LaAl₂ZnCrGa [No. 2] was studied in ML-r²SCAN, from the Fermi surface, where its average plasma frequency equals 2.2 eV.
Within ML-r²SCAN, Fr₄K₆B₂Br₂O₁₅ [No. 1] is found to have an effective mass of electrons of 0.9 m₀.
the TiN(110)/1L-α-In₂Se₃ (tetrahedral In down) contact was studied in ML-r²SCAN+rVV10, where its unrelaxed work of adhesion equals 2.8 J/m^2.
Within ML-r²SCAN+U, calcium vanadium oxide (CaV₂O₄) [No. 88] is found to have an effective mass of electrons of 14 m₀.
tetragonal SnO(001)/TiSi₂(001) [Fddd], fit 4 was studied in ML-r²SCAN+rVV10 (remark: this method failed a lab check), where its ideal work of separation equals 1.0 J/m^2.
YMgAlGeO6 [C2] was studied in ML-r²SCAN, where its bulk modulus B equals 149 GPa.
the Ni-Ag-Bi compound NiAgBi₂ [No. 189] was studied in ML-HSE06, where its estimated VBM–CBM gap equals 0.0 eV.
a ZrBi contact on diamond(111) was studied in ML-r²SCAN with HSE06 band edges (remark: this method failed a lab check), where its Schottky barrier to the conduction band equals 4.0 eV.
Within an ML model of a learned potential, amorphous Ge35Te50Se15 is found to have a ρ of 5.1 g/cm3.
Within ML-r²SCAN, amorphous As25Ge24Sb7Te44 (remark: a learned potential made the glass) is found to have a static relative permittivity of 25.
The (102) surface plane of LiGaTe₂ (lithium gallium ditelluride) [No. 122] was studied in ML-r²SCAN+rVV10, where its surface energy per unit area equals 0.5 J/m^2.
La₂O₃ (lanthanum(III) oxide) [No. 164] was studied in ML-r²SCAN, where its effective mass of electrons equals 1.2 m₀.
Within ML-HSE06 + SOC, AlAs0.875P0.125/InP on InP(001) (remark: this method failed a lab check) is found to have a VBO (AlAs₀.₈₇₅P₀.₁₂₅ relative to InP) of 0.1 eV.
The (20-1) surface of LaMn3AlN4 [P2/m] was studied in an ML model of the study of adsorption in HSE06 (starting from r²SCAN's structures), where its E_ad of O using HSE06 equals -0.7 eV.
amorphous Al72Ir28 oxide was studied in ML-r²SCAN+rVV10 (remark: a learned potential made the glass), where its Young's modulus E equals 139 GPa.
Within ML-r²SCAN+rVV10, CaAs2PbO5 [C2] is found to have a hole effective mass of 1.9 m₀.
Within ML-r²SCAN, the (100) surface plane of protactinium bismuth selenide (PaBiSe₃) [No. 19] is found to have a surface energy per unit area of 0.3 J/m^2.
the junction between BaₓPb₁₋ₓTiO₃ (x = 0.5) and PbHfₓTi₁₋ₓO₃ (x = 0.75) grown on KTaO₃(001) was studied in an ML model of a dielectric-dependent hybrid + SOC (remark: this method failed a lab check), where its CBO (PbHf₀.₇₅Ti₀.₂₅O₃ relative to Ba₀.₅Pb₀.₅TiO₃) equals 0.5 eV.
Within ML-r²SCAN+rVV10 with HSE06 band edges, Ho on Pd's site in PdSeO3 [P21/m] (remark: further charges may be stable; 4f levels left out) is found to have a (1+/0) thermodynamic transition level above the valence band edge of 1.8 eV.
Within ML-r²SCAN, a ZrVSi contact on CdZnTe₂(110) is found to have an interfacial energy σ of 0.6 J/m^2.
Within an ML model of a dielectric-dependent hybrid + SOC, the junction between AgNbO₃ and LaGaO₃ grown on PrScO₃(001) (remark: this method failed a lab check) is found to have a CBO (LaGaO₃ relative to AgNbO₃) of 2.4 eV.
melt-quenched amorphous Si–Te–Se (38 at.% Si, 15 at.% Te and 47 at.% Se) was studied in ML-r²SCAN (remark: a learned potential made the glass), where its static relative permittivity equals 7.0.
Within ML-r²SCAN with HSE06's shift, amorphous Al78La22 oxynitride with 12% N (remark: a learned potential made the glass; this method failed a lab check) is found to have an estimated Tauc optical gap of 5.1 eV.
the baddeleyite-type ZrO₂(111)–TiN(001) interface was studied in ML-r²SCAN+rVV10 (remark: this method failed a lab check), where its ideal work of separation equals 1.1 J/m^2.